Estimated by a model fitted to DFT

Formula & Space group & Case & Method & Migration barrier [eV] \\
\hline
wurtzite zinc oxide & - & oxygen-vacancy-assisted migration of oxygen-site tellurium, neutral charge state & surrogate r²SCAN & 2.79 \\
Al2O3 & R-3c & N migration by the interstitial mechanism, corundum, charge -1 & ML-r²SCAN & 1.75 \\
α-quartz silica & - & bromine diffusing interstitially, 1- charge state & ML-predicted r²SCAN & 0.24 \\
zinc-blende ZnS & - & zinc-vacancy-assisted migration of zinc-site titanium, neutral charge state & surrogate r²SCAN & 1.51 \\
zinc-blende gallium antimonide & - & gallium-vacancy-assisted migration of gallium-site phosphorus, 2- charge state & ML-r²SCAN & 1.99 \\
rutile germania & - & oxygen-vacancy-assisted migration of oxygen-site carbon, 2- charge state & surrogate HSE & 3.7 \\
4H-silicon carbide & - & tungsten diffusing interstitially, 1+ charge state & estimated r²SCAN & 2.4 \\
tetragonal zirconium dioxide & - & vanadium diffusing interstitially, 3+ charge state & estimated HSE & 2.23 \\
zinc-blende ZnTe & - & tellurium-vacancy-assisted migration of tellurium-site bromine, 1+ charge state & ML-r²SCAN & 1.91 \\
diamond-cubic carbon & - & carbon-vacancy-assisted migration of carbon-site tungsten, neutral charge state & estimated r²SCAN & 8.84 \\
zinc-blende gallium arsenide & - & tin diffusing interstitially, 1+ charge state & ML-r²SCAN & 1.02 \\
TiO2 & P42/mnm & Bi migration by the interstitial mechanism, rutile, charge +3 & estimated HSE & 1.62 \\
SnO2 & P42/mnm & Ga migration by the interstitial mechanism, rutile, charge +1 & ML-predicted r²SCAN & 0.54 \\
zinc-blende cadmium telluride & - & helium diffusing interstitially, 2+ charge state & ML-r²SCAN & 0.66 \\
TiN & Fm-3m & Pt migration by the vacancy mechanism, rock-salt, on N's site, paired with a vacancy of N & surrogate r²SCAN & 3.72 \\
Ga2O3 & C2/m & Te migration by the vacancy mechanism, β-phase, on O's site, paired with a vacancy of O, charge +2 & estimated r²SCAN & 2.8 \\